Calculated results with some random noise added

| crystal | system | functional | binding energy (positive if they attract) (Fermi level at mid-gap) [eV] |
|---|---|---|---|
| α-Al2O3 | Ga on Al's site next to interstitial O | approximate HSE06 | -0.08 |